Surrogate-model predictions

Q: What does estimated r2SCAN meta-GGA give for diffusion of the Ti_C-V_C complex in silicon carbide (space group P63mc) (4H, neutral)?
A: The migration barrier is 4.87 eV.

Task: estimate the ML-r2SCAN meta-GGA result for diffusion of interstitial Ag in aluminum oxide (space group C2/m) (θ-phase, neutral).
Answer: migration barrier 0.17 eV

Task: estimate the estimated HSE06 hybrid DFT result for diffusion of interstitial P in hafnia (space group Pca21) (polar orthorhombic, +1 charge state).
Answer: migration barrier 1.11 eV

Task: estimate the estimated r2SCAN meta-GGA result for diffusion of the C_Zn-V_Zn complex in zinc telluride (space group F-43m) (zinc-blende, neutral).
Answer: migration barrier 2.2 eV

Task: estimate the estimated HSE06 hybrid DFT result for diffusion of interstitial Zr in zinc(II) selenide (space group F-43m) (zinc-blende, +2 charge state).
Answer: migration barrier 1.35 eV

Task: estimate the ML-HSE06 hybrid DFT result for N migration by the interstitial mechanism in SnO (space group P4/nmm) (tetragonal, charge -3).
Answer: migration barrier 1.25 eV